crystal	space group	method	effective mass of electrons [m₀]
CsAsO3	P-421c	ML-r²SCAN	0.57
Sr3Ca2TiZnO8	P-1	ML-r²SCAN	2.08
ScCrO3 (scandium chromite)	Pnma	ML-r2SCAN+U	1.84
Rb3TlIn2O6	C2/m	ML-r2SCAN+rVV10	0.34
SrScAgSe3	Cmcm	ML-r2SCAN+rVV10	0.95
Sr4Zr8S7N8O	P-1	ML-r²SCAN	1.15
NaSiB6	Imma	ML-r2SCAN+rVV10	0.55
Li(O2)2F2	Pca21	ML-r2SCAN+rVV10	9.0
C5H12Br3Ir2As	P1	ML-r2SCAN+rVV10	2.20
NaTaH2Cl8	P-1	ML-r2SCAN+rVV10	5.0
Sr2MnTiO6	Fm-3m	ML-r2SCAN+U	0.53
Sc10O12(SeO4)3	C2	ML-r²SCAN	1.17
Mg6RuO8	Fm-3m	ML-r²SCAN	4.5
Sr2ZnTeO6	C2/m	ML-r²SCAN	0.36
BeTiN2	R-3m	ML-r²SCAN	0.46
Ra3TeS2	Immm	ML-r2SCAN+rVV10	0.42
MgV2O2(BO3)	Pbam	ML-r2SCAN+U	5.5
Cs4Na2MnCrF12	I4/mmm	ML-r2SCAN+U	16.9
Ba3P2S8 (barium tetrathiophosphate)	P21/c	ML-r2SCAN+rVV10	0.77
C5H12BaCl2O11P2	C2/m	ML-r2SCAN+rVV10	6.5
NaMn2Tl3Br8	P21/m	ML-r2SCAN+U+rVV10	1.14
LiLa10Cu3O24	P21/c	ML-r²SCAN	8.1
Lu3SbO3	C2/m	ML-r²SCAN	2.37
SrCuV2O7	Pnma	ML-r²SCAN	11.6
CsGaCuAsP2	P21/c	ML-r2SCAN+rVV10	0.48
Na4HgTeO6	C2	ML-r²SCAN	0.42
C13H16N6O	P-1	ML-r2SCAN+rVV10	6.4
Rb7SiBiO11	Cm	ML-r2SCAN+rVV10	2.13
Tl2Hg3Te4	C2/c	ML-HSE06 with spin-orbit coupling where it matters	0.252
Pb4O2SBr2	C2/m	ML-r2SCAN+rVV10	0.38
Li(NH3)2NH2	C2221	ML-r2SCAN+rVV10	0.56
SrNb2O6 (strontium metaniobate)	P-31m	ML-r²SCAN	3.9